compound & symmetry & case & theory & defect formation energy [eV] \\
\hline
Pd$_2$BaO$_6$ & P-31m, No. 162 & neutral oxygen vacancy (V$_{\mathrm{O}}$), O-rich & ML-DFT (r2SCAN) & 0.74 \\
Co3AsO8 & C2/m & neutral O vacancy, O-rich & ML-r2SCAN+U & 1.54 \\
Ir$_2$LaSi$_2$ & P2$_1$/c, No. 14 & neutral silicon vacancy (V$_{\mathrm{Si}}$), Si-rich & ML-DFT (r2SCAN) & 3.34 \\
Sr3VSe5 & Pnma & neutral Sr vacancy, Sr-rich & ML-DFT (r2SCAN) & 5.15 \\